# A fitted model's guesses for real and hypothetical materials

MgAlO3(010) (P-1), from the bulk band edges; ML-r2SCAN+U; ionization potential 6.00 eV